README: all listed values are machine-learned estimates of what the stated method would give and should not be cited as calculations or measurements. Some random noise has been added.

Within surrogate HSE06, the trap binding energy (last interstitial only, all species neutral, positive if trapped) for an interstitial niobium atom attached to a monovacancy with four Se substituted in its first shell in Si-I comes to 0.6 eV.
Note that the surrogate r²SCAN energy of segregation (dopant at the optimal interface site minus dopant in the semiconductor) for a substitutional aluminum atom at the plane of contact between AuCu3 and Si(001) (remark: an idealized interface) is about -1.3 eV.
Here the binding energy E_b (energy released on pairing) for neutral pair from neutral constituents for the Sn_{Ti}–Br_{O} center in rutile titanium dioxide is given by surrogate HSE06 as 0.7 eV.
With exchange and correlation described by surrogate HSE06, the complex binding energy (energy released on pairing) for neutral pair from neutral constituents for a vanadium-on-strontium substitution paired with an antimony-on-titanium substitution in antiferrodistortive SrTiO3 is about -0.2 eV.
Method: surrogate HSE06; property: pair binding energy for neutral pair from neutral constituents (positive = bound); structure: the Li interstitial adjacent to the vanadium interstitial in aluminum arsenide; value: 1.0 eV.
